Surrogate-model predictions

Compound & Theory & Remark & Work of separation W_sep [J m-2] \\
\hline
TbHg (100)/BaF₂ (111) interface & ML-r²SCAN+rVV10 & this method failed a lab check: work of separation & 0.7 \\
R-3m NaScO2(10-14) on R-3m CuInO2(01-12) & ML-r²SCAN+rVV10 & - & 1.4 \\
MoP (101̄0)/OsSi (110) interface & ML-r²SCAN+rVV10 & this method failed a lab check: work of separation & 2.9 \\
Nb (100)/Ga₃PO₇ (112̄0) interface & ML-r²SCAN+rVV10 & this method failed a lab check: work of separation & 3.5 \\
Pm-3m NdZn(110) on Cmcm YSi(001) & ML-r²SCAN+rVV10 & - & 1.9 \\
Ni₃C (011̄2)/Ir₃Si (101) interface & ML-r²SCAN+rVV10 & - & 4.4 \\
NdGa₂ (101̄2)/In (101) interface & ML-r²SCAN+rVV10 & - & 1.7 \\
cubic TaN (100)/RbN₃ (001) interface & ML-r²SCAN+rVV10 & this method failed a lab check: work of separation & 0.9 \\
YGe (010)/RuO₂ (101) interface & ML-r²SCAN+rVV10 & - & 3 \\
NaAlF₄ (010)/tetragonal HfO₂ (001) interface & ML-r²SCAN+rVV10 & - & 0.7 \\
fcc Co (100)/YI₃ (0001) interface & ML-r²SCAN+rVV10 & this method failed a lab check: work of separation & 0.4 \\
ScPO₄ (110)/PbS (100) interface & ML-r²SCAN+rVV10 & - & 0.4 \\
P63/mmc Pt2Si3(0001) on P21/c Ag2SiS3(10-1) & ML-r²SCAN+rVV10 & this method failed a lab check: work of separation & 1 \\
Pd (111) on a WSi₂ (001) substrate & ML-r²SCAN+rVV10 & this method has passed no lab check, and failed one on pairs that react & 4.8 \\
NiTiO₃ (0001)/Li₂O (111) interface & ML-r²SCAN+rVV10 & - & 1.7 \\
Fe₄N (110)/CaCN₂ (011̄2) interface & ML-r²SCAN+rVV10 & this method failed a lab check: work of separation & 1.5 \\
Be (0001) on a rutile-structured GeO₂ (101) substrate & ML-r²SCAN+rVV10 & this method failed a lab check: a work of adhesion's change between two substrates & 2.3 \\
InP (100)/ZnAl₂Te₄ (100) interface & ML-r²SCAN+rVV10 & - & 1.3 \\
Immm V3B4(001) on I4/mmm TiAl3(001) & ML-r²SCAN+rVV10 & - & 4.2 \\
ScPt (110)/MgB₂ (101̄0) interface & ML-r²SCAN+rVV10 & - & 3.5 \\
Na₂Te (110)/InGaP₂ (100) [zincblende (110)] interface & ML-r²SCAN+rVV10 & - & 0.5 \\
Ca (111) on a MgF₂ (100) substrate & ML-r²SCAN+rVV10 & this method failed a lab check: a work of adhesion's change between two substrates & 0.5 \\
I41/amd TaBO4(110) on Pnma Cs2S(001) & ML-r²SCAN+rVV10 & - & 0.5 \\
TaP (103)/AcH₂ (110) interface & ML-r²SCAN+rVV10 & - & 1.5 \\
La₂O₂S (011̄1)/RbTbSe₂ (101̄1) interface & ML-r²SCAN+rVV10 & - & 0.8 \\
Fe (110)/NbB₂ (112̄0) interface & ML-r²SCAN+rVV10 & - & 4.5 \\
Zr₃AlN (021)/Ti₃InN (100) interface & ML-r²SCAN+rVV10 & - & 3.6 \\
Au (111)/Ni (110) interface & ML-r²SCAN+rVV10 & - & 3.2 \\
Ir (110)/W₂C (101) interface & ML-r²SCAN+rVV10 & - & 5.9 \\
Fm-3m La(111) on I41md NbAs(101) & ML-r²SCAN+rVV10 & - & 3 \\
CrO₂ (110)/PdHg (110) interface & ML-r²SCAN+rVV10 & - & 1.3 \\
Cu₃Sn (001)/NbAu₂ (101̄1) interface & ML-r²SCAN+rVV10 & - & 2.5 \\